# Properties predicted by machine learning for possibly hypothetical materials

1. Cu3OPSe3 [Cm], tin dopant on a phosphorus site: ML-r²SCAN, against HSE06's band edges ionization energy of the deepest defect level, measured from the nearer band edge 0.281 eV
2. Ag2MnSb2Sn [P-3m1]: ML-r²SCAN+rVV10 Fermi-level density of states 0.310 per eV per atom
3. non-crystalline silver-antimony-selenium-sulfur (33 at.% Ag, 26 at.% Sb, 17 at.% Se and 24 at.% S): ML-r²SCAN+rVV10 (remark: a learned potential made the glass) average bond distance 2.686 Å
4. P4/nmm ThOSe(001) on F-43m ZnTe(100), fit 2: ML-r²SCAN+rVV10 interface dipole barrier -0.16 eV